Surrogate-model predictions

formula  space group  system  method  remark  result
HfZrO4  Pc  single S atom replacing O and Y occupying one Hf site on neighbouring sites, an ordered alloy  ML-predicted HSE06  shallow levels aren't counted  +5/+3 charge-state transition energy above the VBM 1.23 eV
cuprite Cu2O  -  Sn at a site normally held by Cu as a nearest neighbour of substitutional Hf on the Cu site  ML-HSE06  -  neutral-state association energy 0.83 eV
monoclinic HfO2  P21/c  Cu on Hf's site next to interstitial F  surrogate HSE06  -  binding energy (attraction positive) for Cu_Hf(0) + F_i(0) → Cu_Hf–F_i(0) 1.36 eV
YF3  -  interstitial B atom [-1], orthorhombic  ML-HSE06  -  migration enthalpy 1.07 eV
quartz (SiO2)  P3221  Cr at an interstitial site in the first coordination shell of Ge on the Si sublattice  estimated HSE06  shallow levels aren't counted  transition level above valence band (+2/+1) 2.21 eV
monoclinic Ga2O3  -  pair made of cobalt at an interstitial site and vanadium at an interstitial site  ML-predicted HSE06  -  pair binding energy (positive if bound) for Fermi level in the middle of the gap -1.07 eV
wurtzite GaN  -  complex of substitutional Hf on the Ga sublattice and Mo in place of one Ga atom  ML-predicted HSE06  shallow levels aren't counted  position of the +3/+2 level above the VBM 1.01 eV
orthorhombic Si2N2O  -  Ga replacing a Si atom next to Sb in place of one Si atom  surrogate HSE06  -  binding energy with the Fermi level at mid-gap 0.81 eV